ML-DFT-r2SCAN gives Ca-Au-Si glass (23 at.% Au and 12 at.% Si, balance Ca) (remark: a learned potential made the glass) a per-atom formation energy of -0.34 eV atom⁻¹.
ML-DFT-r2SCAN predicts that Co-B-Fe-P glass (26 at.% B, 16 at.% Fe and 10 at.% P, balance Co) (remark: a learned potential made the glass) has a ρ of 7.50 g/cm^3.
ML-r2SCAN+rVV10 with HSE06 band edges gives Pm-3m HfIr3(110) on Pnma CaZrO3(010), coincidence cell 4 (remark: this method failed a lab check) an Ec − EF at the interface of 2.17 eV.
ML-r2SCAN+rVV10 predicts that Na(110) on Zr-ended SrZrO3(101) (orthorhombic perovskite structure) (remark: this method failed a lab check) has an ideal work of separation of 0.74 J/m².
ML-r2SCAN+rVV10 gives an Im-3m Fe(111)/P-3m1 Ge2Sb2Te5(0001) junction (remark: this method failed a lab check) an ideal work of separation of 1.92 J/m².
ML-DFT-r2SCAN predicts that Mn4Al3Sn (space group P4/nmm) has a predicted band gap of 0.00 eV.
ML-DFT-r2SCAN gives the Ag(La) alloy at 800 K a grain boundary segregation free energy of -0.89 eV.
ML-r2SCAN+rVV10 with HSE06 band edges gives the Fm-3m SrF2(110)/P42/mmc PtS(101) heterojunction a valence band offset Ev(SrF2) − Ev(PtS) of -4.39 eV.